formula & symmetry & method & remark & result \\
\hline
amorphous zirconium lanthanum scandium oxide (Zr$_{0.65}$La$_{0.29}$Sc$_{0.06}$O$_{1.825}$) & - & ML-DFT-r2SCAN & a learned potential made the glass & static dielectric constant 24 \\
Ba$_4$Rh$_2$In$_3$ & C2/m & ML-DFT-r2SCAN & - & predicted band-gap energy 0.0 eV \\